Estimated by a model fitted to DFT

[surrogate r2SCAN+rVV10] Ti2AlN(0001) grown on TlBiTe2(0001) (remark: this method failed a lab check: work of separation): work of separation = 1.38 J/m²
[surrogate r2SCAN+rVV10] V2AlC(0001) grown on Cu3Al(100): work of separation = 4.21 J/m²